# Approximate values from a learned model for materials that may not exist

We ran ML-HSE on vanadium replacing gallium in Ga2Si2O7 (P21/c) (remark: further charges may be stable) and found that its (+/0) donor level above the valence band is 2.48 eV. When bismuth replacing gallium in gallium antimonide (GaSb) (P63mc) is calculated with ML-r2SCAN+rVV10 with HSE06 band edges (remark: further charges may be stable), the (+/0) donor level above the valence band is 0.25 eV.